Calculated results with some random noise added

approximate HSE06 hybrid DFT gives Si migration by the vacancy mechanism in Al2O3 (R-3c) (corundum, on Al's site, paired with a vacancy of Al, charge -2) an Em in the (0 0 1) plane of 2.16 eV.
approximate r2SCAN meta-GGA gives V_O-mediated C_O diffusion in rutile tin dioxide (q = 0, unpaired electrons: 2) (remark: At the lowest form or the saddle a carrier is only weakly bound, and spreads over much of the supercell) a migration energy barrier along the [0 0 1] direction of 2.09 eV.
approximate r2SCAN meta-GGA predicts that Na_i migration in monoclinic hafnium oxide (q = +1) has an Em in the (-1 0 2) plane of 2.52 eV.
approximate r2SCAN meta-GGA predicts that V_Mo-mediated Ru_Mo diffusion in bcc molybdenum has a migration energy (Em) for three-dimensional transport of 1.6 eV.